ML estimates (not first-principles results)

With ML-RPBE, we obtain for the ZrTa<sub>2</sub>Ti<sub>2</sub>MnB<sub>2</sub> (01-12) surface (P3m1) a ΔE_N (RPBE) of -2.64 eV.

Calculations on β-In0.25Ga1.75O3/β-Al0.75Ga1.25O3 on β-Al0.75In0.25GaO3(001) with an ML model of a dielectric-dependent hybrid + SOC (remark: this method failed a lab check) yield a ΔE<sub>v</sub> (β-In<sub>0.25</sub>Ga<sub>1.75</sub>O<sub>3</sub> relative to β-Al<sub>0.75</sub>Ga<sub>1.25</sub>O<sub>3</sub>) of 0.04 eV.